Surrogate-model predictions

ML-r2SCAN+rVV10 run on neodymium metaborate (10-1) covered by palladium diselenide (001) finished: work of separation = 0.4 J/m²
ML-r2SCAN+rVV10 run on germanium(111) covered by bismuth iridate (111) (remark: this method failed a lab check: work of separation) finished: work of separation = 2 J/m²
ML-r2SCAN+rVV10 run on aluminum tantalate (010) covered by Sb2Te(0001) (remark: this method failed a lab check: work of separation) finished: work of separation = 0.3 J/m²
ML-r2SCAN+rVV10 run on Fm-3m ErSb(100) on Fm-3m BaO(100) (remark: this method failed a lab check: work of separation) finished: work of separation = 0.6 J/m²